However they are worded, all statements below give machine-learned estimates of the named method's results, not calculations or measurements. Some random noise has been added.

The bulk-to-interface segregation energy obtained with ML-predicted r2SCAN for substitutional C on the Si site at the interface of NbO on Si(111) (remark: an idealized interface) is -0.8 eV.
The entry for a complex of Nb at an interstitial site and vanadium at an interstitial site in rutile GeO2 records the ML-predicted HSE06 complex binding energy for neutral defects (> 0 is attractive) as about 0.5 eV.
Here the segregation energy per atom (most stable interface position minus a position inside the semiconductor) for an interstitial Co atom at the junction of Hf5Si3 (Mn5Si3 type) and Ge(110) (remark: an idealized interface) is given by ML-predicted r2SCAN as about -3.2 eV.
For the relaxed work of adhesion for a film of RuAl(110) on Al2O3(100) (β-gallia structure) with B at a dose of 4.1e14 cm^-2 at the interface (remark: this method failed a lab check: a work of adhesion's change between two substrates), the ML-predicted r2SCAN+rVV10 value is 0.5 J m-2.
With the ML-predicted HSE06 functional, the attachment energy (one extra neutral interstitial joining a neutral cluster, positive if bound) for one vanadium atom in an interstitial position bound to a vacancy with one B on neighbouring lattice sites in diamond-cubic Ge (Fd-3m) works out to 4.5 eV.
ML-predicted r2SCAN predicts the interface segregation energy (referenced to the dopant inside the semiconductor, negative if the best interface site attracts it) for a single H interstitial at the Sc5Si3/Si(111) interface (remark: an idealized interface) to be -1.43 eV.
The ML-predicted HSE06 result for the binding energy of the complex for neutral defects (energy cost of separating the pair) of the hydrogen–ruthenium complex (H_O–Ru_i) in hexagonal lanthana is 3.2 eV.
In the case of the Co(0001)/TiC(110) (rock salt structure) junction incorporating 3.8 Zr atoms per square nanometre (remark: this method has passed no lab check, and failed one on pairs that react), the work of separation (relaxed, with the impurity staying on whichever surface gives the lower energy) from ML-predicted r2SCAN+rVV10 is 3.9 J m-2.
Within ML-predicted HSE06, the pairing energy for neutral defects (isolated defects minus complex) for As on O's site next to interstitial Zr in alpha-SnO (P4/nmm) comes to 0.74 eV.
For O on As's site next to interstitial O in cubic BAs (F-43m), we find the ML-predicted HSE06 E_bind for neutral defects (energy cost of separating the pair) to be 3.5 eV.
Property: interface segregation energy (referenced to the dopant inside the semiconductor, negative if the best interface site attracts it); system: interstitial W at the interface that Si(111) forms with Al (remark: an idealized interface); ML-predicted r2SCAN value: about -2.7 eV.
The value we adopt for the ML-predicted HSE06 binding energy (positive if they attract) (between neutral defects) of N in an interstitial position adjacent to O in an interstitial position (N(i)–O(i)) in Si-I is 1.10 eV.
With ML-predicted HSE06, the total binding energy (energy released on assembling the neutral cluster from isolated neutral defects) for the vacancy-dopant cluster Ge2BiV in diamond cubic Si (Fd-3m) is 3.02 eV.
Question: For the In(101)/VB(111) (CrB structure) junction incorporating Zr at a dose of 6.9e14 cm^-2 (remark: not checked against measurements), what is the impurity-modified work of separation in ML-predicted r2SCAN? Answer: 2.5 J m-2.
With ML-predicted HSE06, the E_bind (positive = bound) for neutral pair from neutral constituents for a Cu substitutional on Zr next to a Re substitutional on Zr (Cu_Zr–Re_Zr) in O4SiZr (I41/amd) is 2.5 eV.
